# Estimates from a network trained on simulations for materials that may not exist (not calculations)

When hexagonal Ba₃Ca₆La₉In₄Si₂ (space group P6̄m2) is calculated with ML-DFT (r2SCAN), the predicted band gap is 0.00 eV.